These calculated values have been blurred a little, so none is exact

wurtzite GaN, calcium–sulfur defect pair (Ca_{Ga}–S_{N}) by approximate HSE06 => transition level above valence band (+1/0) 0.45 eV
monoclinic HfO2 in P2_1/c, tantalum–nitrogen defect pair (Ta_{Hf}–N_{i}) by approximate HSE06 (remark: Ta_Hf–N_i can rearrange into a lower defect; N_i can rearrange into a lower defect) => binding energy (positive if they attract) (Ta_Hf(+1) + N_i(+3) → Ta_Hf–N_i(+4)) -0.05 eV
wurtzite AlN, oxygen–vacancy defect pair (O_{N}–V_{N}) by approximate HSE06 => binding energy (positive if they attract) (O_N(+1) + v_N(+1) → O_N–v_N(+2)) -0.61 eV
MgO (magnesium oxide) in Fm-3m, titanium–vacancy defect pair (Ti_{Mg}–V_{O}) by approximate HSE06 => transition level below conduction band (+1/0) 1.41 eV
HfZrO4 (hafnium zirconium oxide) in Pc, fluorine–silicon defect pair (F_{O}–Si_{Hf}), modeled as an ordered alloy by approximate HSE06 (remark: some electrons of F_O–Si_Hf(-5) may be the host's own; F_O–Si_Hf(-5) may not be converged; some electrons of Si_Hf(-2) may be the host's own) => binding energy (positive if they attract) (F_O(-1) + Si_Hf(-2) + 2 e⁻ → F_O–Si_Hf(-5)) 1.19 eV
InGaZnO4 (indium gallium zinc oxide) in P2/m, silicon–vacancy defect pair (Si_{Ga}–V_{O}), modeled as an ordered alloy by approximate HSE06 => transition level above valence band (+3/+1) 2.25 eV
corundum (Al2O3), gallium–zinc defect pair (Ga_{Al}–Zn_{Al}) by approximate HSE06 (remark: some electrons of Ga_Al–Zn_Al(-3) may be the host's own) => transition level above valence band (-1/-3) 7.83 eV
hexagonal BN, Al_{i} migration, triply positive by approximate HSE06 => migration barrier (within the (0 0 1) plane) 0.46 eV
4H-SiC in P6_3mc, pair made of a substitutional beryllium impurity at the silicon site and a substitutional vanadium impurity at the silicon site by approximate HSE06 => transition level above valence band (-1/-2) 2.25 eV
C in Fd-3m, Ge on C's site next to a vacancy of C by approximate HSE06 => binding energy (positive if they attract) (Fermi level at the conduction band's bottom) 8.43 eV
c-Si, boron–carbon defect pair (B_{Si}–C_{i}) by approximate HSE06 => transition level above valence band (+1/0) 0.24 eV
wurtzite ZnO in P63mc, Cl on O's site next to Cl on O's site by approximate HSE06 => binding energy (positive if they attract) (Fermi level at the conduction band's bottom) -0.43 eV
Ru in P63/mmc, Al migration by the vacancy mechanism, hcp, on Ru's site, paired with a vacancy of Ru by approximate r²SCAN => migration barrier (in all three dimensions) 1.95 eV
monoclinic ZrO2 in P2_1/c, germanium–yttrium defect pair (Ge_{Zr}–Y_{Zr}) by approximate HSE06 (remark: the host may rearrange around Ge_Zr–Y_Zr(+1)) => binding energy (positive if they attract) (Ge_Zr(+1) + Y_Zr(0) → Ge_Zr–Y_Zr(+1)) 0 eV
β-Si3N4 in P6_3/m, phosphorus–silicon defect pair (P_{Si}–Si_{N}) by approximate HSE06 (remark: P_Si–Si_N(-1) can rearrange into a lower defect; P_Si–Si_N(-2) can rearrange into a lower defect; P_Si–Si_N can rearrange into a lower defect) => transition level above valence band (-1/-2) 4.93 eV
hafnon (HfSiO4), silicon–vacancy defect pair (Si_{Hf}–V_{O}) by approximate HSE06 => binding energy (positive if they attract) (Si_Hf(-2) + v_O(0) → Si_Hf–v_O(-2)) 1.04 eV